{"formula": "Pd₆Au₂Bi", "sg": "C2/m", "xc": "ML-DFT (r2SCAN)", "ωp [eV]": 4.2}
{"formula": "Pd5SnSi", "sg": "P4/mmm", "xc": "ML-DFT (r2SCAN)", "ωp [eV]": 3.7}
{"formula": "MnCoAl₂", "sg": "P3̄m1", "xc": "ML-DFT (r2SCAN)", "ωp [eV]": 4.1}
{"formula": "Hf₂IrAl₃", "sg": "P6₃/mmc", "xc": "ML-DFT (r2SCAN)", "ωp [eV]": 3.2}
{"formula": "MgSc₄Co₃", "sg": "P4/mmm", "xc": "ML-DFT (r2SCAN)", "ωp [eV]": 3.3}
{"formula": "Ca₆Hf₆Mn₄Al₃Ag₂", "sg": "P3̄", "xc": "ML-DFT (r2SCAN)", "ωp [eV]": 1.8}
{"formula": "CaAu4Ge2", "sg": "Cmmm", "xc": "ML-DFT (r2SCAN)", "ωp [eV]": 5.9}
{"formula": "NbV4Mo2S14", "sg": "I4/mmm", "xc": "ML-r²SCAN+rVV10", "ωp [eV]": 0.9}
{"formula": "Ti₃Ni₂Si₃", "sg": "P6₃/mcm", "xc": "ML-DFT (r2SCAN)", "ωp [eV]": 2.2}
{"formula": "Sr₂Pd₃Au", "sg": "R3̄m", "xc": "ML-DFT (r2SCAN)", "ωp [eV]": 3.9}
{"formula": "Al3Cu7Si2Au", "sg": "P-3m1", "xc": "ML-r²SCAN, from the Fermi surface", "mean plasma frequency [eV]": 5.7}
{"formula": "VZrTaAs", "sg": "P6₃mc", "xc": "ML-DFT (r2SCAN)", "ωp [eV]": 3.0}
{"formula": "DyPd₂Si₂", "sg": "I4/mmm", "xc": "ML-DFT (r2SCAN)", "ωp [eV]": 5.5}
{"formula": "Ba₆Sr₂RhPd", "sg": "Fm3̄m", "xc": "ML-DFT (r2SCAN)", "ωp [eV]": 2.4}
{"formula": "RhNaBi", "sg": "P21/c", "xc": "ML-DFT (r2SCAN)", "ωp [eV]": 2.2}
{"formula": "Ti₁₅Al₈Cu₉W₂₂", "sg": "P4mm", "xc": "ML-DFT (r2SCAN)", "ωp [eV]": 2.8}